Learned estimates of DFT results for materials that may not exist.

Q: What does ML-DFT-r2SCAN give for Tl dissolved in Cu at 400 K?
A: The intergranular segregation free energy is -0.8 eV.

Task: estimate the ML-DFT-r2SCAN result for H in Ti at 550 K.
Answer: intergranular segregation free energy 0.0 eV

Q: What does ML-DFT-r2SCAN give for Be dissolved in Mo at 600 K?
A: The intergranular segregation free energy is -1.4 eV.

Q: What does ML-DFT-r2SCAN give for Bi dissolved in Ag at 600 K?
A: The intergranular segregation free energy is -0.3 eV.